hexagonal Mn6MoSc2(10-11) in P6/mmm by ML-r²SCAN -> surface energy 1.8 J/m²